Q: What does ML-r²SCAN+rVV10 give for Cs3BiSe4 [Pnma]?
A: The shear modulus μ is 6.2 GPa.

Task: estimate the ML-DFT-PBEsol result for Li8Y6In3Ga9O33 [I222].
Answer: shear modulus μ 60 GPa

Task: estimate the ML-DFT (r2SCAN) result for YNiSr4 [I4/mcm].
Answer: shear modulus μ 9.6 GPa

Q: What does ML-DFT (r2SCAN) give for Ti4In2CO [P-3m1]?
A: The shear modulus μ is 88 GPa.

Q: What does ML-r²SCAN+rVV10 give for LiMgGa3P4 [I222]?
A: The shear modulus μ is 43.9 GPa.

Task: estimate the ML-DFT (r2SCAN) result for HfFe11Co4Be32 [F-43m].
Answer: shear modulus μ 146 GPa

Task: estimate the ML-DFT (r2SCAN) result for Ba5SrPb2Ti3SiO18 [P1].
Answer: shear modulus μ 62 GPa

Task: estimate the ML-DFT (r2SCAN) result for In4AsS8 [Cm].
Answer: shear modulus μ 11.3 GPa

Q: What does ML-r²SCAN+rVV10 give for HfI4 [C2/c]?
A: The shear modulus μ is 7.0 GPa.

Q: What does ML-r²SCAN+rVV10 give for C7H8ClN3O4 [Cc]?
A: The shear modulus μ is 6.9 GPa.

Task: estimate the ML-DFT (r2SCAN) result for Bi4Zr3O12 [I4/mmm].
Answer: shear modulus μ 59 GPa

Task: estimate the ML-DFT (r2SCAN) result for Be2NiSiS4 [I-4].
Answer: shear modulus μ 57 GPa

Q: What does ML-r²SCAN+rVV10 give for NiZrSiSb2Se [Pca21]?
A: The shear modulus μ is 64 GPa.

Q: What does ML-DFT (r2SCAN) give for MgGe4MoAs4 [P4/nbm]?
A: The shear modulus μ is 48.4 GPa.

Task: estimate the ML-DFT (r2SCAN) result for Sc4Pd2InGa [R-3m].
Answer: shear modulus μ 33.9 GPa

Task: estimate the ML-DFT (r2SCAN) result for Sr4Ta2O9 [P63/m].
Answer: shear modulus μ 42.8 GPa